Surrogate-model predictions for real and hypothetical materials (not first-principles results).

We ran ML-r²SCAN on Cd3Zr on amorphous ZrO2 (remark: a learned potential made the glass; this method failed a lab check) and found that its effective work function is 3.74 eV. When the (0001) surface plane of TaBiSe2 (P-6m2, No. 187) is calculated with ML-r2SCAN+rVV10, the work function is 4.32 eV.